Estimates for ideal, clean interfaces

| Formula | Theory | Remark | Result |
|---|---|---|---|
| AgMg(110) on top of Si-terminated La₂SiO₅(010) | ML-estimated r²SCAN+rVV10 | this method failed a lab check: a work of adhesion's change between two substrates | work of separation (WoS) 0.8 J m-2 |
| Zr(0001) on top of YPO₄(100) | ML-estimated r²SCAN+rVV10 | this method failed a lab check: a work of adhesion's change between two substrates | work of separation (WoS) 1.5 J m-2 |
| K(110) on top of NiSi(210) | ML-estimated r²SCAN+rVV10 | this method has passed no lab check, and failed one on pairs that react | work of separation (WoS) 1.5 J m-2 |
| cubic Laves phase HfMo₂(100)/tetragonal Y₂BiO₂(001) stack | ML-estimated r²SCAN+rVV10 | - | work of interfacial separation 3.5 J m-2 |
| tetragonal SrTiN₂(001)/tetragonal NaMgAs(001) stack | ML-estimated r²SCAN+rVV10 | - | work of interfacial separation 0.6 J m-2 |
| cubic CoSi(100)/tetragonal ZrSiSe(001) stack | ML-estimated r²SCAN+rVV10 | - | work of interfacial separation 0.8 J m-2 |
| P213 CoSi(100) on F-43m InAs(110) | ML-estimated r²SCAN+rVV10 | this method failed a lab check: work of separation | work of interfacial separation 1.3 J m-2 |
| cubic Li₂Te(111)/cubic BaO(100) stack | ML-estimated r²SCAN+rVV10 | - | work of interfacial separation 0.7 J m-2 |
| P-3m1 HfTe2(0001) on P-3m1 Ag2BaS2(0001) | ML-estimated r²SCAN+rVV10 | this method failed a lab check: work of separation | work of interfacial separation 0.5 J m-2 |
| hexagonal ZrB₂(0001)/rhombohedral YOF(0001) stack | ML-estimated r²SCAN+rVV10 | this method failed a lab check: work of separation | work of interfacial separation 0.8 J m-2 |
| cubic YbHg(100)/hexagonal WN(0001) stack | ML-estimated r²SCAN+rVV10 | - | work of interfacial separation 4.8 J m-2 |
| Cu(111) on top of Pd₂Si(112̄1) | ML-estimated r²SCAN+rVV10 | this method has passed no lab check, and failed one on pairs that react | work of separation (WoS) 2.8 J m-2 |
| double perovskite Ca₃WO₆(001)/cubic CsCl(110) stack | ML-estimated r²SCAN+rVV10 | - | work of interfacial separation 0.5 J m-2 |
| monoclinic Ga₂Se₃(010)/cubic InSb(100) stack | ML-estimated r²SCAN+rVV10 | - | work of interfacial separation 0.5 J m-2 |
| cubic TiRu(110)/hexagonal Ru(101̄0) stack | ML-estimated r²SCAN+rVV10 | - | work of interfacial separation 5.3 J m-2 |
| rhombohedral CsGeI₃(112̄0)/tetragonal RbN₃(112) stack | ML-estimated r²SCAN+rVV10 | - | work of interfacial separation 0.2 J m-2 |
| hexagonal MgB₂(0001)/α-Al(110) stack | ML-estimated r²SCAN+rVV10 | - | work of interfacial separation 3.3 J m-2 |
| R-3 La4Ti3O12(0001) on P-3m1 Ba5Nb4O15(0001) | ML-estimated r²SCAN+rVV10 | - | work of interfacial separation 1.6 J m-2 |
| Sn(100) on top of MgWO₄(010) | ML-estimated r²SCAN+rVV10 | this method failed a lab check: a work of adhesion's change between two substrates | work of separation (WoS) 0.4 J m-2 |
| rhombohedral Bi₄Se₃(0001)/hexagonal Nb₄AlC₃(0001) stack | ML-estimated r²SCAN+rVV10 | - | work of interfacial separation 2.6 J m-2 |
| tetragonal Fe₂B(101)/trigonal ZrSe₂(0001) stack | ML-estimated r²SCAN+rVV10 | this method failed a lab check: work of separation | work of interfacial separation 1 J m-2 |
| Cmcm NiB(010) on I-42d CdSnP2(100) | ML-estimated r²SCAN+rVV10 | this method failed a lab check: work of separation | work of interfacial separation 1.5 J m-2 |
| tetragonal SrNb₄O₆(001)/hexagonal AlB₂(101̄2) stack | ML-estimated r²SCAN+rVV10 | - | work of interfacial separation 2 J m-2 |
| B2 YAg(100)/trigonal Ta₂C(011̄1) stack | ML-estimated r²SCAN+rVV10 | - | work of interfacial separation 2.9 J m-2 |